Machine-learning estimates, not calculations

When Cu3Ge(001) [Pmmn] on a LaNi2(100) [Fd-3m] substrate is calculated with ML-estimated r2SCAN+rVV10, the work per unit area to separate the interface into two free surfaces is 2.71 J m-2.
When PtAl(110) [P213] on a BeSiN2(010) [Pna21] substrate is calculated with ML-estimated r2SCAN+rVV10 (remark: this method failed a lab check: work of separation), the work per unit area to separate the interface into two free surfaces is 2.19 J m-2.